Estimated by a model fitted to DFT

Q: What does ML-HSE06 hybrid DFT give for a pair made of substitutional Sc on the Si site and a H interstitial defect (Sc_Si–H_i) in sinoite (Si2N2O) (remark: shallow levels aren't counted)?
A: The (0/+1) donor level above the valence band is 0.24 eV.

Task: estimate the ML-estimated HSE06 hybrid DFT result for a pair made of substitutional Al on the Ga site and a N interstitial defect (Al_Ga–N_i) in monoclinic Ga2O3 (remark: shallow levels aren't counted).
Answer: (-1/0) acceptor level above the valence band 2.82 eV

Q: What does surrogate HSE06 hybrid DFT give for a pair made of substitutional Mo on the Hf site and interstitial O (Mo_Hf–O_i) in monoclinic HfO2 (remark: shallow levels aren't counted)?
A: The (0/+2) transition level above the valence band is 1.73 eV.

Task: estimate the ML-estimated HSE06 hybrid DFT result for a pair made of substitutional Ga on the Hf site and a H interstitial defect (Ga_Hf–H_i) in ordered Hf0.5Zr0.5O2 in Pc (alloy in an ordered configuration) (remark: shallow levels aren't counted).
Answer: (0/+1) donor level above the valence band 0.55 eV

Task: estimate the ML-estimated HSE06 hybrid DFT result for Zn on Mo's site next to a vacancy of S in 2H-MoS2 in P63/mmc (remark: shallow levels aren't counted).
Answer: (-2/-1) double acceptor level above the valence band 0.96 eV

Q: What does ML-predicted HSE06 hybrid DFT give for a pair made of substitutional Mn on the Al site and substitutional O on the N site (Mn_Al–O_N) in wurtzite AlN in P63mc (remark: shallow levels aren't counted)?
A: The (-1/0) acceptor level above the valence band is 5.43 eV.

Q: What does ML-predicted HSE06 hybrid DFT give for a pair made of substitutional Se on the O site and substitutional Si on the In site (Se_O–Si_In) in c-In2O3 (remark: shallow levels aren't counted)?
A: The (+3/+5) transition level above the valence band is 0.65 eV.

Task: estimate the estimated HSE06 hybrid DFT result for a pair made of substitutional B on the Al site and substitutional Zn on the Al site (B_Al–Zn_Al) in alpha-Al2O3 in R-3c (remark: shallow levels aren't counted).
Answer: (-3/-1) transition level above the valence band 7.67 eV

Q: What does ML-HSE06 hybrid DFT give for a pair made of substitutional C and a vanadium interstitial defect in diamond cubic Si in Fd-3m (remark: shallow levels aren't counted)?
A: The (0/+1) donor level above the valence band is 0.79 eV.

Q: What does ML-HSE06 hybrid DFT give for a pair made of substitutional In on the Mg site and a F interstitial defect (In_Mg–F_i) in rock salt MgO (remark: shallow levels aren't counted)?
A: The (-1/0) acceptor level above the valence band is 6.33 eV.

Task: estimate the ML-estimated HSE06 hybrid DFT result for a pair made of substitutional Be on the B site and a N interstitial defect (Be_B–N_i) in c-BAs (remark: shallow levels aren't counted).
Answer: (-2/-1) double acceptor level above the valence band 1.45 eV

Q: What does surrogate HSE06 hybrid DFT give for a pair made of substitutional La on the Si site and substitutional Zr on the Si site (La_Si–Zr_Si) in β-Si3N4 (remark: shallow levels aren't counted)?
A: The (0/+1) donor level above the valence band is 0.66 eV.

Task: estimate the estimated HSE06 hybrid DFT result for a pair made of substitutional I on the C site and substitutional Ti on the C site (I_C–Ti_C) in 4H-SiC (remark: shallow levels aren't counted).
Answer: (+1/+2) double donor level above the valence band 2.04 eV

Q: What does estimated HSE06 hybrid DFT give for a pair made of substitutional As on the Si site and substitutional Sr on the Si site (As_Si–Sr_Si) in low quartz (SiO2) (remark: shallow levels aren't counted)?
A: The (-3/-1) transition level above the valence band is 6.17 eV.

Task: estimate the ML-estimated HSE06 hybrid DFT result for a pair made of substitutional Li on the Ga site and a Ga vacancy defect (Li_Ga–Vac_Ga) in wurtzite GaN (remark: shallow levels aren't counted).
Answer: (-2/-1) double acceptor level above the valence band 1.89 eV

Task: estimate the estimated HSE06 hybrid DFT result for P on La's site next to Sc on La's site in hexagonal La2O3 in P-3m1 (remark: shallow levels aren't counted).
Answer: (+2/+3) triple donor level above the valence band 0.46 eV

Q: What does ML-HSE06 hybrid DFT give for a pair made of substitutional Re on the Ca site and substitutional W on the Ca site (Re_Ca–W_Ca) in fluorite CaF2 (remark: shallow levels aren't counted)?
A: The (-3/-2) triple acceptor level above the valence band is 9.06 eV.

Task: estimate the ML-HSE06 hybrid DFT result for Se on O's site next to W on Ti's site in anatase TiO2 in I41/amd (remark: shallow levels aren't counted).
Answer: (+1/+2) double donor level above the valence band 3.19 eV

Q: What does ML-predicted HSE06 hybrid DFT give for As on In's site next to In on P's site in zinc-blende InP in F-43m (remark: shallow levels aren't counted)?
A: The (0/+1) donor level above the valence band is 0.53 eV.

Task: estimate the surrogate HSE06 hybrid DFT result for a pair made of substitutional Y on the B site and a H interstitial defect (Y_B–H_i) in h-BN (remark: shallow levels aren't counted).
Answer: (-1/+1) transition level above the valence band 3.45 eV

Task: estimate the ML-predicted HSE06 hybrid DFT result for a pair made of substitutional Cl on the O site and a Na interstitial defect (Cl_O–Na_i) in baddeleyite (ZrO2) (remark: shallow levels aren't counted).
Answer: (0/+1) donor level above the valence band 4.74 eV

Task: estimate the ML-predicted HSE06 hybrid DFT result for a pair made of substitutional Cl on the Te site and substitutional Ta on the Cd site (Cl_Te–Ta_Cd) in zinc blende CdTe (remark: shallow levels aren't counted).
Answer: (+1/+2) double donor level above the valence band 1.42 eV

Q: What does estimated HSE06 hybrid DFT give for a pair made of substitutional O on the As site and substitutional Si on the Ga site (O_As–Si_Ga) in CuAu-type In0.5Ga0.5As (alloy in an ordered configuration) (remark: shallow levels aren't counted)?
A: The (0/+2) transition level above the valence band is 0.39 eV.

Q: What does estimated HSE06 hybrid DFT give for a pair made of substitutional Cd on the Zn site and substitutional N on the O site (Cd_Zn–N_O) in ZnGaInO4 in P2/m (alloy in an ordered configuration) (remark: shallow levels aren't counted)?
A: The (-1/0) acceptor level above the valence band is 2.05 eV.